Machine-learning estimates, not calculations

compound & space group & case & method & result \\
\hline
sapphire (Al2O3) & - & complex of Ti in place of one Al atom and W on the Al site & estimated HSE06 & binding energy for all-neutral constituents 0.52 eV \\
monoclinic HfO2 & - & W_Hf-Cu_i complex & estimated HSE06 & binding energy (Fermi level at the conduction band's bottom) 0.7 eV \\
4H-SiC & - & Pt on C's site next to S on Si's site & ML-predicted HSE06 & binding energy of the pair in charge state +3 0.2 eV \\
β-Si3N4 & P63/m & nearest-neighbour pair of Sn on the Si sublattice and one Mn atom in an interstitial position & ML-estimated HSE06 & complex binding energy for total charge -3 0.01 eV \\
wurtzite GaN & - & Cl on N's site next to Zr on Ga's site & estimated HSE06 & binding energy for all-neutral constituents 0.24 eV \\
diamond cubic Si & - & one Fe atom in an interstitial position as a nearest neighbour of interstitial Mn & ML-predicted HSE06 & neutral-state association energy 0.57 eV \\
wurtzite AlN & - & complex of Fe at an Al site and La in place of one Al atom & ML-HSE06 & binding energy (positive if they attract) (Fe_Al(+1) + La_Al(+1) → Fe_Al–La_Al(+2)) 0.14 eV \\
B1 MgO & - & Sn in place of one Mg atom beside Cd on the Mg site & ML-estimated HSE06 & complex binding energy with E_F at the conduction band's bottom 0.28 eV \\